These calculated values have been blurred a little, so none is exact

alpha-Al2O3 (R-3c), Mg–vacancy defect pair (MgAl–VAl)
functional: approximate HSE
remark: Mg_Al–v_Al can rearrange into a lower defect
E(-/2-) - E_VBM: 2.12 eV

HfO2 (Pca21), vacancy of Hf next to interstitial H
functional: approximate HSE
remark: the host may rearrange around v_Hf–H_i(+2); a lower state of v_Hf–H_i(+2) may be missing; v_Hf(0) can rearrange into a lower defect; the host may rearrange around v_Hf(0); v_Hf can rearrange into a lower defect
pairing energy for Fermi level at the host's own trapped hole's level (> 0 is attractive): 1.67 eV